Surrogate-model predictions

Q: What does ML-estimated r2SCAN give for Pd migration by the interstitial mechanism in Ga2O3 in C2/m (β-phase, charge +2)?
A: The migration enthalpy is 0.86 eV.

Q: What does estimated HSE06 give for the nearest-neighbour configuration of Be at a site normally held by Mo and the Cl_S substitutional defect in 2H-MoS2 (remark: shallow levels aren't counted)?
A: The thermodynamic charge transition level (-1/-2) from the valence band is 0.87 eV.

Task: estimate the surrogate r2SCAN result for the +2 state of Be_int in GaP in F-43m (zinc-blende).
Answer: activation energy for migration 0.82 eV

Q: What does ML-estimated HSE06 give for Cl on O's site next to Nb on Zr's site in monoclinic ZrO2 (remark: shallow levels aren't counted)?
A: The 0/-1 level, VBM-referenced is 4.93 eV.